Read every value below as a machine-learned estimate of what the stated method would give, not as a calculation or measurement. Some random noise has been added.

Checked the ML-predicted HSE06 binding energy (energy released when two neutral defects form a neutral pair) for a complex of a single C atom replacing O and the La-on-Ti substitution at nearest-neighbour separation in rutile TiO2 and got 2.02 eV.
Question: For CuAu(101) bonded to tetragonal zirconia-type HfO2(101) with 0.86 ML of Ti in between (remark: this method failed a lab check: a work of adhesion's change between two substrates), what is the work of separation in ML-predicted r2SCAN+rVV10? Answer: 3.00 J/m².
With the ML-predicted r2SCAN functional, the dopant segregation energy for the As-on-Si substitution at an interface site in the Hf5Ga3/SiGe(110) stack (remark: an idealized interface) works out to about -0.8 eV.
The relaxed work of separation that ML-predicted r2SCAN assigns to AgMg(110)/rhombohedral MoB2-type MoB2(10-14) with C at a dose of 6.4e14 cm^-2 between film and substrate (remark: not checked against measurements) is 2.46 J/m2.
Note on Zn occupying one Si site at the buried interface of Ru2Si-covered SiGe(001) (remark: an idealized interface): interface segregation energy (referenced to the dopant inside the semiconductor, negative if the best interface site attracts it) with ML-predicted r2SCAN is about -0.67 eV.
In the ML-predicted r2SCAN description of Fe(110) on BaO-ended BaTiO3(001) (cubic perovskite structure) with Cl at 0.60 monolayer coverage where the two meet (remark: not checked against measurements), the relaxed separation work is 0.02 J/m2.
If you need the segregation energy per atom (most stable interface position minus a position inside the semiconductor) for a single Sn atom replacing Ge at the boundary between Ge(111) and a film of Zr3Si2 (remark: an idealized interface), ML-predicted r2SCAN gives -0.7 eV.
For the impurity-modified work of separation for Sc2O3(110) (bixbyite structure) covered first with 11.7 F atoms per square nanometre and then with W(110) (remark: this method failed a lab check: a work of adhesion's change between two substrates), the ML-predicted r2SCAN+rVV10 value is 1.23 J/m².
Property: binding energy; system: an interstitial Cu atom in the first coordination shell of one Br atom in place of a host C atom in C (Fd-3m) (remark: all defects neutral); ML-predicted HSE06 value: 1.6 eV.
ML-predicted r2SCAN | the Hf_i defect at the buried interface of amorphous Tm0.7Al0.3O0.91N0.39-covered SiGe3(001) (remark: an idealized interface; a learned potential made the glass) | dopant segregation energy | -7.4 eV
Going by ML-predicted HSE06, the trap binding energy (last interstitial only, all species neutral, positive if trapped) for the defect in germanium made by adding interstitial Pt to the vacancy-centred InV cluster should be 3.1 eV.
The table lists the ML-predicted HSE06 binding energy (neutral pair relative to its separate neutral parts, positive if bound) for the C_i defect adjacent to the N-on-S substitution in zinc-blende ZnS as 4.3 eV.
The entry for the vacancy-centred P2Be2V cluster in germanium records the ML-predicted HSE06 total neutral-cluster binding energy as about 4.2 eV.
Evaluating the interfacial work of separation for the interface between Na(110) and Si-ended FeSi-type CoSi(111) containing 12.8 atoms of C per square nanometre (remark: this method has passed no lab check, and failed one on pairs that react) with ML-predicted r2SCAN+rVV10 gives 1.8 J/m².
Checked the ML-predicted r2SCAN best-site segregation energy for HfGe on Si(001) with S occupying one Si site at the interface (remark: an idealized interface) and got -2.5 eV.
System: a vacancy decorated with one Mg and three N on adjacent substitutional sites in Ge; functional: ML-predicted HSE06; total neutral-cluster binding energy: 5.75 eV.
Result for a pair of adjacent defects in BAs (F-43m) comprising interstitial Mn and P substituting for As, ML-predicted HSE06 level, association energy (energy released on pairing, with all species neutral): 0.97 eV.
